Rough figures, taken from calculations and perturbed at random.

Method: approximate r²SCAN; property: conduction-band offset (In₀.₂₅Ga₀.₇₅As minus GaAs); structure: the interface of In0.25Ga0.75As on GaAs(001); value: about -0.1 eV.
Applied to the In₀.₅Ga₀.₅As/InP(001) heterojunction, approximate r²SCAN gives the conduction-band offset (In₀.₅Ga₀.₅As minus InP) as about -0.4 eV.
Note on the Si₀.₇₅Ge₀.₂₅/Si(110) interface (remark: the alloy is an ordered stand-in): conduction-band offset (Si₀.₇₅Ge₀.₂₅ minus Si) with approximate HSE06 is -0.16 eV.
[approximate HSE06] The conduction-band offset (Si₀.₇₅Ge₀.₂₅ minus Si) for the interface of Si0.75Ge0.25 on Si(001) (remark: the alloy is an ordered stand-in) is about -0.02 eV.
Entry for the In₀.₅Al₀.₅As/In₀.₅Ga₀.₅As(001) heterojunction: approximate r²SCAN conduction-band offset (In₀.₅Al₀.₅As minus In₀.₅Ga₀.₅As) = 0.7 eV.
The approximate HSE06 result for the conduction-band offset (InAs minus GaSb) of the InAs/GaSb(001) heterojunction is about -0.87 eV.
According to approximate HSE06, the conduction-band offset (In₀.₅Al₀.₅As minus InP) for the interface of In0.5Al0.5As on InP(001) equals about 0.2 eV.
Going by approximate HSE06, the conduction-band offset (In₀.₅Al₀.₅P minus In₀.₅Ga₀.₅P) for the In₀.₅Al₀.₅P/In₀.₅Ga₀.₅P(001) heterojunction should be about 0.24 eV.
The entry for the In₀.₂₅Ga₀.₇₅As/GaAs(001) heterojunction records the approximate r²SCAN conduction-band offset (In₀.₂₅Ga₀.₇₅As minus GaAs) as about -0.1 eV.
The approximate r²SCAN functional places the conduction-band offset (Al₀.₂₅Ga₀.₇₅N minus GaN) for the Al₀.₂₅Ga₀.₇₅N/GaN(0001) heterojunction at about 0.3 eV.
